{"compound": "InGaAs (6.25% In)/CdMgS (25% Cd) heterojunction, coherently strained to (001)-oriented GaP", "method": "ML-HSE06 + SOC", "remark": "this method failed a lab check", "valence band offset ΔE_v (positive if lower in Cd₀.₂₅Mg₀.₇₅S) [eV]": 2.29}
{"compound": "(311̄)-oriented Mg₃Au₆Al surface", "space_group": "P2₁/m", "method": "ML-DFT-r2SCAN", "specific surface energy [J/m²]": 0.89}
{"compound": "(213)-oriented K₂MnNiF₆ surface", "space_group": "I4/mmm", "system": "from the bulk band edges", "method": "ML-r2SCAN+U", "E_vac − E_VBM [eV]": 5.03}
{"compound": "La₃S₄ in contact with ZnO(0001)", "method": "ML-r2SCAN with HSE06 band edges", "remark": "this method failed a lab check", "n-type barrier height [eV]": -0.80}
{"compound": "MgIn₂Si₃C₆", "space_group": "P6₃", "system": "carbon self-interstitial", "method": "ML-r2SCAN with HSE06 band edges", "remark": "further charges may be stable", "(+/0) level relative to the valence band maximum [eV]": 0.73}
{"compound": "CdPb₇S₄Br₈", "space_group": "Cmcm", "method": "ML-r2SCAN+rVV10", "hole mass [mₑ]": 1.11}
{"compound": "face-centered cubic gold", "system": "dilute Ni solute", "method": "ML-DFT-r2SCAN", "ΔH_sol (elemental solute reference) [eV]": 0.54}
{"compound": "ScZn in contact with AlGaN₂(0001̄)", "method": "ML-r2SCAN with HSE06 band edges", "remark": "this method failed a lab check", "n-type barrier height [eV]": 1.32}
{"compound": "Pt₃Sn(111)/LaScO₃(010) interface", "method": "ML-r2SCAN+rVV10", "remark": "this method failed a lab check", "ideal work of separation [J/m²]": 1.40}
{"compound": "La2O2(O2)", "space_group": "Immm", "system": "at 300 K", "method": "ML-DFT-r2SCAN", "isotopically pure lattice thermal conductivity [W/m-K]": 8.5}
{"compound": "Sr2GeSe4", "space_group": "P21/m", "system": "(10-1) surface, from the bulk band edges", "method": "ML-DFT-HSE06", "E_vac − E_VBM [eV]": 4.68}
{"compound": "amorphous magnesium tantalum silicon oxide (Ta/(Mg+Ta+Si) = 0.32, Si/(Mg+Ta+Si) = 0.11)", "method": "ML-DFT-r2SCAN", "remark": "a learned potential made the glass", "ε(0)": 12.7}